Learned estimates of DFT results for possibly hypothetical materials (not first-principles results):

amorphous Sr0.91Al0.09O0.72N0.22; ML-r2SCAN+rVV10 (remark: a learned potential made the glass); avg. bond length: 2.564 Å
amorphous Ge54Te32Se14 (at.%); ML-r2SCAN+rVV10 (remark: a learned potential made the glass); avg. bond length: 2.620 Å
amorphous Ga29Ge3Se68 (at.%); ML-r2SCAN+rVV10 (remark: a learned potential made the glass); avg. bond length: 2.423 Å
amorphous Ge16Sb31Se53 (at.%); ML-r2SCAN+rVV10 (remark: a learned potential made the glass); avg. bond length: 2.589 Å
amorphous Sn53N21H26 (at.%, ρ = 2.330 g/cm³); ML-r2SCAN+rVV10 (remark: a learned potential made the glass); avg. bond length: 2.280 Å
amorphous Au94Al4Nb2 oxide; ML-r2SCAN+rVV10 (remark: a learned potential made the glass); avg. bond length: 2.176 Å
amorphous (La2O3)0.449(SiO2)0.348(CaO)0.203; ML-r2SCAN+rVV10 (remark: a learned potential made the glass); avg. bond length: 2.344 Å
amorphous Ni82Ge9Si9 oxide; ML-r2SCAN+rVV10 (remark: a learned potential made the glass); avg. bond length: 1.982 Å